Surrogate-model predictions

estimated r2SCAN+rVV10 predicts that tetragonal Mn$_2$Au(103) on an orthorhombic CaBr$_2$(010) substrate (remark: this method failed a lab check: work of separation) has an ideal work of separation of 0.49 J m-2.
estimated r2SCAN+rVV10 predicts that hexagonal YB$_2$(10$\bar{1}$1) on a rhombohedral Ni$_3$C(11$\bar{2}$3) substrate has an ideal work of separation of 3.62 J m-2.
estimated r2SCAN+rVV10 predicts that fcc Pt(111) on a tetragonal TaO$_2$(100) substrate has an ideal work of separation of 2.41 J m-2.
estimated r2SCAN+rVV10 gives orthorhombic Ti$_9$Se$_2$(010) on a cubic SrF$_2$(111) substrate (remark: this method failed a lab check: work of separation) an ideal work of separation of 0.67 J m-2.
estimated r2SCAN+rVV10 gives cubic LiCl(100) on a tetragonal CaHI(001) substrate an ideal work of separation of 0.19 J m-2.
estimated r2SCAN+rVV10 gives P63/mmc VP(10-10) on C2/m Ni3Sn4(001) an ideal work of separation of 1.79 J m-2.
estimated r2SCAN+rVV10 gives tetragonal Sr$_2$Nb$_5$O$_9$(001) on an AlB2-type YSi$_2$(10$\bar{1}$0) substrate an ideal work of separation of 1.22 J m-2.
estimated r2SCAN+rVV10 gives cubic CoAl(100) on a tetragonal Ti$_2$N(111) substrate an ideal work of separation of 5.91 J m-2.
estimated r2SCAN+rVV10 gives hexagonal Zr(0001) on an orthorhombic CaAg(001) substrate an ideal work of separation of 2.08 J m-2.
estimated r2SCAN+rVV10 gives cubic Cu$_3$TaS$_4$(110) on a monoclinic La$_2$Si$_2$O$_7$(011) substrate an ideal work of separation of 1.02 J m-2.
estimated r2SCAN+rVV10 predicts that tetragonal Cu$_2$CdSnS$_4$(001) on a tetragonal LaOCl(001) substrate has an ideal work of separation of 0.46 J m-2.
estimated r2SCAN+rVV10 predicts that tetragonal Ga$_2$Te$_5$(100) on a tetragonal Th$_2$N$_2$Te(101) substrate has an ideal work of separation of 0.58 J m-2.
estimated r2SCAN+rVV10 gives SnSe(100) (Pnma) on a cubic BaF$_2$(110) substrate an ideal work of separation of 0.29 J m-2.
estimated r2SCAN+rVV10 gives rhombohedral B$_{13}$C$_2$(01$\bar{1}$5) on a tetragonal Pt$_3$Ge(211) substrate an ideal work of separation of 3.53 J m-2.
estimated r2SCAN+rVV10 gives Pm-3n Nb3Ge(110) on F-43m ZnSe(110) (remark: this method failed a lab check: work of separation) an ideal work of separation of 2.13 J m-2.
estimated r2SCAN+rVV10 predicts that orthorhombic Pd$_3$B(110) on a scheelite-type ZrGeO$_4$(001) substrate (remark: this method failed a lab check: work of separation) has an ideal work of separation of 1.34 J m-2.
estimated r2SCAN+rVV10 gives Ce(111)/Zr-terminated SrZrO$_3$(101) (remark: this method failed a lab check: a work of adhesion's change between two substrates) an ideal work of separation of 1.75 J m-2.
estimated r2SCAN+rVV10 gives hexagonal Hf$_3$Al$_3$C$_5$(0001) on a tetragonal Ba$_2$TiSi$_2$O$_8$(100) substrate (remark: this method failed a lab check: work of separation) an ideal work of separation of 1.43 J m-2.
estimated r2SCAN+rVV10 predicts that rock-salt MgO(100) on a monoclinic Lu$_2$SiO$_5$(20$\bar{1}$) substrate has an ideal work of separation of 1 J m-2.
estimated r2SCAN+rVV10 gives Pm-3n V3Sb(100) on P-62m Pt2Ge(10-10) an ideal work of separation of 4.23 J m-2.
estimated r2SCAN+rVV10 predicts that rock-salt InTe(111) on a cubic TiIr$_3$(110) substrate has an ideal work of separation of 2.68 J m-2.
estimated r2SCAN+rVV10 predicts that Fd-3m ScNi2(110) on Pm-3m TiRe(100) has an ideal work of separation of 4.97 J m-2.
estimated r2SCAN+rVV10 gives hexagonal YGa$_2$(11$\bar{2}$0) on a δ-UO$_3$(110) substrate (remark: this method failed a lab check: work of separation) an ideal work of separation of 1.93 J m-2.
estimated r2SCAN+rVV10 predicts that Pnnm PtGe2(110) on Fd-3m Ge(100) (remark: this method failed a lab check: work of separation) has an ideal work of separation of 1.72 J m-2.